Estimates for ideal, clean interfaces

crystal, functional, remark, work of separation (WoS) [J m⁻²]
Fm-3m HfN(100) on Fm-3m Au(110), estimated r2SCAN+rVV10, -, 2.49
P42/mnm SnO2(100) on Immm LiC(011), estimated r2SCAN+rVV10, -, 0.82
film of In(101) [I4/mmm] on Gd3BiO3(001) [C2/m], estimated r2SCAN+rVV10, this method failed a lab check: work of separation, 0.84
film of Au(100) [Fm-3m] on BaWO4(001) [I41/a], estimated r2SCAN+rVV10, this method failed a lab check: work of separation, 0.52
Fm-3m Pt(111) on P-6m2 NbN(10-10), estimated r2SCAN+rVV10, -, 2.84
film of GaAs(100) [F-43m] on SiS2(010) [Ibam], estimated r2SCAN+rVV10, -, 0.32
film of TaP(001) [I41md] on LiPb(10-11) [R-3m], estimated r2SCAN+rVV10, -, 2.62
film of TiB(101) [Pnma] on Ca(110) [Fm-3m], estimated r2SCAN+rVV10, -, 2.26